* InGaP (In content 62.5%)/ZnSe heterojunction, coherently strained to (001)-oriented InP: ML-HSE06 + spin-orbit coupling (remark: this method failed a lab check) hole barrier from the first layer into the second 0.4 eV
* La$_{15}$GdGa$_{15}$Rh$_{6}$ [P4/nmm]: ML-r²SCAN estimated band gap 0.0 eV
* PdSeO$_{4}$ [C2/c], calculated at 300 K: ML-r²SCAN isotopically pure lattice thermal conductivity 5 W/(m K)
* (105) ZrV$_{2}$Ir$_{2}$ surface [I4/mmm]: ML-r²SCAN surface energy 2.5 J/m²
* TlInSi$_{6}$Te$_{5}$S$_{9}$ [P2$_{1}$]: ML-r2SCAN+rVV10 bulk modulus 16 GPa
* TiMn$_{2}$Al$_{5}$ [P4/mmm]: ML-r²SCAN energy of formation -0.3 eV per atom
* SeGeTe [P4/nmm]: ML-r2SCAN+rVV10 (remark: without LO-TO splitting) top optical phonon 266 cm⁻¹
* TeO$_{2}$(101) with a Rh(001) overlayer: ML-r2SCAN+rVV10 (remark: this method failed a lab check) work of separation 1.4 J/m²
* InAsO4 [Pnma], (301) surface: ML-r²SCAN surface energy 0.8 J/m²
* orthorhombic CsGaSb4 [Pnma], (203) facet: ML-r2SCAN+rVV10 ionization potential 3.8 eV
* SrCo$_{2}$Cr(PO$_{4}$)$_{3}$ [C2]: ML-r2SCAN+U mean electron mass 22 electron masses
* Zr7Sn8SiO32 [Fmmm], (010) surface: ML-r²SCAN surface energy 1.2 J/m²
* Ca$_{2}$InGaSe$_{5}$ [P1]: ML-r2SCAN+rVV10 (remark: without LO-TO splitting) top optical phonon 295 cm⁻¹
* amorphous SiO2/HfO2 with an oxide layer of 75% Pr and 25% Ta: ML-r²SCAN (remark: a learned potential made the glass; this method failed a lab check; the HfO2 is largely crystalline) threshold shift -0.45 V
* Fe$_{3}$Al gate on Al$_{2}$O$_{3}$, with 7 interfacial O atoms per nm²: ML-r²SCAN (remark: a learned potential made the glass) unrelaxed work of separation 2.5 J/m²
* OsBeGe [P3$_{1}$12]: ML-r²SCAN bulk modulus 231 GPa
* (0001) BaHf(AlO$_{3}$)$_{2}$ surface [R$\bar{3}$]: an ML model of the study of adsorption in HSE06+D4 (starting from r2SCAN's structures) adsorption energy of OH by HSE06+D4 2.4 eV
* Al$_{2}$Fe$_{9}$Ni [P4/mmm]: ML-r²SCAN plasma frequency 4.7 eV
* Mo$_{2}$N [P$\bar{3}$m1]: ML-r²SCAN resistivity at 300 K 22 μΩ cm
* amorphous Si49Mg28Ge23 oxide: ML-r2SCAN+rVV10 (remark: a learned potential made the glass) formation energy -2.7 eV/atom
* Fm-3m Pt(111) on P63/mmc CaIn2P2(0001): ML-r2SCAN+rVV10 with HSE06 band edges (remark: this method failed a lab check) electron barrier 1.2 eV
* (20$\bar{2}$3) Cu$_{3}$Ga surface [P6$_{3}$/mmc]: ML-r²SCAN work function 4.7 eV
* SrNiO$_{2}$ [Pmmm], calculated at 300 K: ML-r2SCAN+U isotopically pure lattice thermal conductivity 13 W/(m K)
* MgZnSeS [P3m1]: ML-r2SCAN and r2SCAN+rVV10 static permittivity 8